Estimates, from a fitted model

For each compound: ML-estimated θ_D [kelvin]; ML-estimated thermal conductivity λ [W/(m K)]
YCo2Cu (P4/nmm): 311 17.1
LaCo4P4: 478 9.4
BeCo2P2: 521 22.2
LaBe2Ir3: 323 18.6
V2B: 788 59
IrW2O8: 326 5.6
LaMnGe3: 269 8.2
DyK3O8Sb2: 341 2.24
MgW3: 348 31.1
HfNbGa: 297 13.4
Zr4Pd1.8Pt0.2O: 204 2.15
Zr2InAl2: 389 20.2
LaPt0.34Si1.66: 339 8.2
Cs6P4Tl: 122 0.54
MnBi3Pd: 112 7.9
Fe1.92Cr0.08SiO4: 511 2.92
YMnPO: 339 4.73
BaTaNiO4: 376 2.54
Tm4As6Pd7: 244 12.5
DyMg3SeI7: 154 0.66
EuFe2Sb2 (I4/mmm): 199 2.50
CsCuHfTe3 (Pnma): 149 0.65
YbAsS: 276 2.54
Rh2LaP12: 522 7.1